Approximate values from a learned model for real and hypothetical materials (not calculations):

We ran ML-r2SCAN with HSE06 band edges on In_Se in InSiSe₃ (R-3) (remark: further charges may be stable) and found that its (+1/0) thermodynamic transition level above the valence band edge is 1.39 eV.

When a (10-10)-oriented surface of LaLuSe₂ (R-3m) is calculated with ML-RPBE, the H adsorption energy (RPBE) is -0.56 eV.

We ran ML-r2SCAN+rVV10 on EuErTe₂ (R-3m) and found that its bulk elastic modulus is 51.9 GPa.

We ran ML-RPBE on a (211)-oriented surface of aluminum oxide (I-43m) and found that its ΔE_ads(CO) at the RPBE level is -0.68 eV.

We ran ML-r2SCAN on a-Hf–Zr–Si–O–N (35.1 at.% Hf, 4.7 at.% Zr, 2.5 at.% Si, 4 at.% O and 53.7 at.% N) (remark: a learned potential made the glass) and found that its static dielectric constant is 26.2.

We ran ML-HSE06 on Zn15Pb2Ti13Ga2As32 (P-4) and found that its heat of formation is -0.51 eV atom⁻¹.

When a (10-14)-oriented surface of LiBiO₂ (R-3m) is calculated with ML-r2SCAN+rVV10, the surface energy per unit area is 0.31 J/m².

When Sr₁₀Al₁₆Bi₂O₃₁ (R3) is calculated with ML-r2SCAN (remark: without LO-TO splitting), the top zone-centre optical mode is 938 cm^-1.